Estimates for ideal, clean interfaces

cubic CoSi₂(110) covered by tetragonal Co₂B(211)
functional: ML-predicted r2SCAN+rVV10
work of separation: 4.42 J/m²

Pmc21 InGaN2(100) [wurtzite (11-20)] on C2/m Ga2O3(100)
functional: ML-predicted r2SCAN+rVV10
work of separation: 0.73 J/m²

P6/mmm YCu5(10-10) on P63/mmc Mg(10-10)
functional: ML-predicted r2SCAN+rVV10
work of separation: 2.07 J/m²

hexagonal WN(101̄0) covered by hexagonal Tb(0001)
functional: ML-predicted r2SCAN+rVV10
work of separation: 3.5 J/m²

cubic CdTe(110) covered by tetragonal NbTe₄(100)
functional: ML-predicted r2SCAN+rVV10
remark: this method failed a lab check: work of separation
work of separation: 0.34 J/m²

skutterudite CoSb₃(110) covered by fcc Cu(110)
functional: ML-predicted r2SCAN+rVV10
remark: this method failed a lab check: work of separation
work of separation: 2.24 J/m²

rock-salt NaI(100) covered by tetragonal RbAlF₄(001)
functional: ML-predicted r2SCAN+rVV10
work of separation: 0.14 J/m²

defect chalcopyrite ZnAl₂Te₄(100) covered by hexagonal InN(112̄0)
functional: ML-predicted r2SCAN+rVV10
work of separation: 0.48 J/m²

Cu(001) on a LaPO₄(001) substrate
functional: ML-predicted r2SCAN+rVV10
remark: this method failed a lab check: a work of adhesion's change between two substrates
work of separation: 0.79 J/m²

P-6m2 WN(10-10) on Fm-3m ScS(100)
functional: ML-predicted r2SCAN+rVV10
work of separation: 2.12 J/m²

tetragonal La₂O₂Te(101) covered by rhombohedral RbHoS₂(0001)
functional: ML-predicted r2SCAN+rVV10
work of separation: 0.85 J/m²

sodalite-type Ca₄Al₆O₁₃(100) covered by cubic CsBr(100)
functional: ML-predicted r2SCAN+rVV10
work of separation: 0.55 J/m²